Cs-Ni-Bi compound Cs2NiBi2 (Cmcm, #63), (130)-oriented surface, from the bulk band edges; ML-r²SCAN+rVV10; VBM depth below vacuum: 2.5 eV